- RbNbCl6 (R-3, rhombohedral), (10-10)-oriented surface: ML-r²SCAN+rVV10 surface energy 0.2 J m⁻²
- SrMnSiO4 (Pnma): ML-r²SCAN+U and HSE06 static dielectric constant κ 9